# Learned estimates of DFT results for possibly hypothetical materials

With ML-r2SCAN, we obtain for Rh5 Sc4 Ti1 (P4/mmm, no. 123) a Ranganathan–Ostoja-Starzewski anisotropy index of 0.23.